Calculated results with some random noise added

approximate hybrid DFT (HSE06) predicts that Zn on Sn's site next to Zn on Sn's site in rutile SnO2 (space group P42/mnm) (remark: the host may rearrange around Zn_Sn–Zn_Sn(-2)) has a binding energy (positive if they attract) (Zn_Sn(-1) + Zn_Sn(-1) → Zn_Sn–Zn_Sn(-2)) of 1.03 eV.
approximate DFT (r2SCAN) predicts that diffusion of molybdenum-site tantalum via molybdenum vacancies in molybdenum has a migration barrier (in all three dimensions) of 1.43 eV.
approximate hybrid DFT (HSE06) gives a defect pair of a molybdenum-on-indium substitution and a carbon-on-oxygen substitution in bixbyite indium sesquioxide (remark: C_O–Mo_In(+6) has rearranged away from the named sites; C_O–Mo_In(+6) may not be converged; the host may rearrange around C_O–Mo_In(+6); a level of C_O–Mo_In may be missing) a transition level below conduction band (+6/+3) of 1.43 eV.
approximate hybrid DFT (HSE06) predicts that a defect pair of interstitial hydrogen and the silicon vacancy in β-silicon nitride (space group P63/m) (remark: the host may rearrange around v_Si–H_i(-1)) has a transition level above valence band (-1/-3) of 2.06 eV.
approximate hybrid DFT (HSE06) predicts that Li on Zn's site next to interstitial Li in wurtzite ZnO (space group P63mc) (remark: Li_Zn probably holds its hole too weakly here) has a binding energy (positive if they attract) (Li_Zn(-1) + Li_i(+1) → Li_Zn–Li_i(0)) of 0.74 eV.
approximate hybrid DFT (HSE06) gives a defect pair of interstitial nitrogen and a fluorine-on-oxygen substitution in monoclinic hafnium dioxide (remark: F_O–N_i can rearrange into a lower defect) a transition level above valence band (+3/+2) of 2.23 eV.
approximate hybrid DFT (HSE06) gives a defect pair of interstitial fluorine and a substitutional antimony impurity in silicon a binding energy (positive if they attract) (between neutral defects) of 1.26 eV.
approximate hybrid DFT (HSE06) predicts that a defect pair of the carbon vacancy and a boron-on-carbon substitution in 4H-silicon carbide (space group P63mc) has a binding energy (positive if they attract) (Fermi level at mid-gap) of 1.37 eV.
approximate hybrid DFT (HSE06) predicts that interstitial potassium (K_i) diffusion in rutile titania (singly positive) has a migration barrier (along [0 0 1]) of 1.58 eV.
approximate hybrid DFT (HSE06) predicts that a defect pair of a substitutional sulfur impurity and a substitutional arsenic impurity in cubic diamond (carbon) (remark: As_C–S_C(+3) may not be converged) has a transition level below conduction band (+3/+2) of 4.66 eV.
approximate hybrid DFT (HSE06) predicts that a defect pair of an antimony-on-silicon substitution and a phosphorus-on-silicon substitution in zinc-blende Si0.5Ge0.5 (chemically ordered alloy) (remark: P_Si(+1) can rearrange into a lower defect) has a binding energy (positive if they attract) (Fermi level at mid-gap) of -0.42 eV.
approximate hybrid DFT (HSE06) predicts that Ca on Ga's site next to Li on Ga's site in beta-Ga2O3 (space group C2/m) has a binding energy (positive if they attract) (Ca_Ga(-1) + Li_Ga(-1) → Ca_Ga–Li_Ga(-2)) of -0.02 eV.
approximate DFT (r2SCAN) predicts that interstitial cobalt (Co_i) diffusion in bulk 2H-tungsten diselenide (singly positive, unpaired electrons: 2) has a migration barrier (within the (0 0 1) plane) of 0.57 eV.
approximate hybrid DFT (HSE06) gives a defect pair of the gallium vacancy and a carbon-on-nitrogen substitution in gallium(III) nitride (remark: C_N–v_Ga(0) can rearrange into a lower defect; C_N–v_Ga can rearrange into a lower defect) a binding energy (positive if they attract) (C_N(0) + v_Ga(0) → C_N–v_Ga(0)) of 2.96 eV.
approximate DFT (r2SCAN) predicts that diffusion of boron-site lanthanum via boron vacancies in zinc-blende boron nitride (triply negative) has a migration barrier (in all three dimensions) of 5.51 eV.
approximate hybrid DFT (HSE06) gives a vacancy of Ge next to interstitial H in alpha-quartz GeO2 (space group P3121) (remark: v_Ge–H_i(-3) may not be converged; v_Ge–H_i can rearrange into a lower defect) a transition level below conduction band (-1/-3) of 1.32 eV.
approximate hybrid DFT (HSE06) gives a defect pair of the phosphorus vacancy and a magnesium-on-gallium substitution in gallium(III) phosphide (remark: v_P can rearrange into a lower defect) a binding energy (positive if they attract) (Mg_Ga(-1) + v_P(-2) → Mg_Ga–v_P(-3)) of -0.05 eV.
approximate hybrid DFT (HSE06) gives a defect pair of a zinc-on-aluminum substitution and a sulfur-on-nitrogen substitution in aluminum nitride a transition level above valence band (+1/0) of -0.08 eV.
approximate hybrid DFT (HSE06) predicts that a gallium-vacancy complex in germanium has a transition level above valence band (0/-1) of -0.3 eV.
approximate hybrid DFT (HSE06) gives a defect pair of a phosphorus-on-silicon substitution and a gallium-on-silicon substitution in alpha-quartz silicon dioxide (space group P3221) (remark: the host may rearrange around Ga_Si–P_Si(-2)) a binding energy (positive if they attract) (Ga_Si(-1) + P_Si(-1) → Ga_Si–P_Si(-2)) of -0.01 eV.
approximate hybrid DFT (HSE06) gives an oxygen divacancy in α-aluminium oxide a transition level above valence band (+1/0) of 4.09 eV.
approximate hybrid DFT (HSE06) predicts that Be on Ga's site next to a vacancy of As in zinc-blende GaAs (space group F-43m) (remark: v_As can rearrange into a lower defect) has a binding energy (positive if they attract) (Be_Ga(-1) + v_As(+1) → Be_Ga–v_As(0)) of 0.51 eV.
approximate hybrid DFT (HSE06) gives a vacancy of O next to a vacancy of O in cubic Y2O3 (space group Ia-3) a binding energy (positive if they attract) (v_O(+1) + v_O(+1) → v_O–v_O(+2)) of -0.46 eV.
approximate hybrid DFT (HSE06) predicts that a defect pair of an yttrium-on-zirconium substitution and a niobium-on-zirconium substitution in monoclinic zirconium oxide has a binding energy (positive if they attract) (Nb_Zr(+1) + Y_Zr(0) → Nb_Zr–Y_Zr(+1)) of 0.2 eV.
approximate hybrid DFT (HSE06) gives a defect pair of a titanium-on-hafnium substitution and a boron-on-silicon substitution in hafnon (hafnium orthosilicate) (remark: the host may rearrange around B_Si–Ti_Hf(+2)) a binding energy (positive if they attract) (B_Si(+1) + Ti_Hf(+1) → B_Si–Ti_Hf(+2)) of 0.34 eV.
approximate hybrid DFT (HSE06) predicts that interstitial H next to interstitial O in hexagonal La2O3 (space group P-3m1) (remark: the host may rearrange around H_i–O_i(-3); H_i–O_i(-3) may not be converged) has a binding energy (positive if they attract) (H_i(-1) + O_i(-2) → H_i–O_i(-3)) of 0.02 eV.
approximate hybrid DFT (HSE06) gives Ga on Hf's site next to Sr on Hf's site in HfZrO4 (space group Pc) (an ordered alloy) (remark: the host may rearrange around Ga_Hf–Sr_Hf(-1)) a transition level above valence band (-1/-3) of 2.01 eV.
approximate hybrid DFT (HSE06) gives a defect pair of the zinc vacancy and a nitrogen-on-oxygen substitution in IGZO (space group P2/m) (chemically ordered alloy) (remark: N_O–v_Zn(+2) can rearrange into a lower defect; the host may rearrange around N_O–v_Zn(+2); the host may rearrange around N_O–v_Zn(+1); N_O–v_Zn can rearrange into a lower defect) a transition level above valence band (+2/+1) of 1.85 eV.
approximate hybrid DFT (HSE06) predicts that interstitial aluminum (Al_i) diffusion in fluorite-type calcium fluoride (singly positive) has a migration barrier (in all three dimensions) of 1.05 eV.